Machine-learning estimates, not calculations

When the cubic NaCl (100)/tetragonal Sr₄P₂O (001) interface is calculated with surrogate r2SCAN+rVV10, the W_sep is 0.4 J m⁻².

We ran surrogate r2SCAN+rVV10 on Fm-3m Ag(110) on C2/c Bi2Se3O10(100) (remark: this method failed a lab check: work of separation) and found that its W_sep is 0.7 J m⁻².

We ran surrogate r2SCAN+rVV10 on the cubic Laves phase YNi₂ (100)/cubic BN (100) interface (remark: this method failed a lab check: work of separation) and found that its W_sep is 3.3 J m⁻².

We ran surrogate r2SCAN+rVV10 on P42/mnm IrO2(100) on P-4m2 HgCdTe2(001) [zincblende (100)] (remark: this method failed a lab check: work of separation) and found that its W_sep is 0.7 J m⁻².

When the cubic Co₂MnSi (110)/cubic CdTe (110) interface is calculated with surrogate r2SCAN+rVV10 (remark: this method failed a lab check: work of separation), the W_sep is 1.3 J m⁻².

We ran surrogate r2SCAN+rVV10 on the tetragonal WSi₂ (110)/fluorite-type PtIn₂ (111) interface and found that its W_sep is 2 J m⁻².

When the tetragonal V₈N (110)/orthorhombic TiGe₂ (111) interface is calculated with surrogate r2SCAN+rVV10, the W_sep is 3.9 J m⁻².

We ran surrogate r2SCAN+rVV10 on Sc(0001) on Ti-ended Ti5Si3(10−11) (Mn5Si3 structure) (remark: this method has passed no lab check, and failed one on pairs that react) and found that its W_sep is 3.2 J m⁻².